{"compound": "a-W₆₉Ni₁₇P₁₄", "method": "ML-r2SCAN", "remark": "a learned potential made the glass", "formation energy per atom (E_form) [eV per atom]": 0.16}
{"compound": "AgFeS₂", "space_group": "C2/c, #15", "system": "(100) slab, from the bulk band edges", "method": "ML-HSE06", "ionization energy [eV]": 6.54}
{"compound": "AuCs₄I₃", "space_group": "Cmmm, #65", "method": "ML-r2SCAN+rVV10", "hole mass [m_0]": 4.5}
{"compound": "SrVTeO6", "space_group": "P312", "system": "(0001) surface, from the bulk band edges", "method": "ML-HSE06", "ionization energy [eV]": 4.43}
{"compound": "non-crystalline B₀.₈₂Si₀.₁₈O₀.₆₆₇N₀.₆₁₅", "method": "ML-r2SCAN+rVV10", "remark": "a learned potential made the glass", "mass density [g/cm³]": 2.11}
{"compound": "junction between CaZrO₃ and LaAl₀.₇₅Lu₀.₂₅O₃ on Na₀.₅Ag₀.₅SbO₃(001)", "method": "an ML model of a dielectric-dependent hybrid + SOC", "remark": "this method failed a lab check", "CBO (LaAl₀.₇₅Lu₀.₂₅O₃ − CaZrO₃) [eV]": 0.52}
{"compound": "AsGa₄N₃", "space_group": "I4̄2m, #121", "system": "Ga-site Si", "method": "ML-HSE06", "remark": "further charges may be stable", "ε(+/0) − E_v [eV]": 1.59}
{"compound": "rhombohedral InF₃ (011̄2) with a trigonal SiO₂ (101̄0) overlayer", "method": "ML-r2SCAN+rVV10 with HSE06 band edges", "VBO (SiO₂ − InF₃) [eV]": 1.61}